## amorphous Mg81Nb11B8 oxynitride with 17% N
ML-r²SCAN with HSE06's shift results
remark: a learned potential made the glass; this method failed a lab check
estimated Tauc-plot optical bandgap: 3.94 eV

## a-La₀.₈₂B₀.₁₂Al₀.₀₆O₁.₅
ML-r²SCAN with HSE06's shift results
remark: a learned potential made the glass; this method failed a lab check
estimated Tauc-plot optical bandgap: 5.11 eV

## a-Te₄₉Ge₂₃S₁₆Ag₁₂
ML-r²SCAN with HSE06's shift results
remark: a learned potential made the glass; this method failed a lab check
estimated Tauc-plot optical bandgap: 0.48 eV

## a-Si₀.₇₇Mg₀.₂₃O₁.₃₁N₀.₃₁
ML-r²SCAN with HSE06's shift results
remark: a learned potential made the glass; this method failed a lab check
estimated Tauc-plot optical bandgap: 5.75 eV

## a-Si₀.₅Al₀.₄₃Sr₀.₀₇O₀.₆₉N₀.₆₉
ML-r²SCAN with HSE06's shift results
remark: a learned potential made the glass; this method failed a lab check
estimated Tauc-plot optical bandgap: 4.92 eV

## a-Te₅₉Ge₂₀Sn₁₅Si₆
ML-r²SCAN with HSE06's shift results
remark: a learned potential made the glass; this method failed a lab check
estimated Tauc-plot optical bandgap: 0.44 eV

## a-In₂O₃-SnO₂-WO₃ (36.1 mol% In₂O₃ and 9.5 mol% WO₃, balance SnO₂)
ML-r²SCAN with HSE06's shift results
remark: a learned potential made the glass; this method failed a lab check
estimated Tauc-plot optical bandgap: 2.61 eV

## amorphous Ta62La27Ge11 oxide
ML-r²SCAN with HSE06's shift results
remark: a learned potential made the glass; this method failed a lab check
estimated Tauc-plot optical bandgap: 4.92 eV